Machine-learning estimates, not calculations

formula	functional	work per unit area to separate the interface into two free surfaces [J m-2]
HfMo2(110) [Fd-3m]/W2B(101) [I4/mcm] stack	surrogate r2SCAN+rVV10	6.42
CaTi2O4(010) [Cmcm]/WSi2(101) [I4/mmm] stack	surrogate r2SCAN+rVV10	2.12
Zr3Si(100) [P42/n]/TbMg(110) [Pm-3m] stack	surrogate r2SCAN+rVV10	2.23
P63/mmc Zr(10-10) on Fm-3m HoTe(100)	surrogate r2SCAN+rVV10	1.95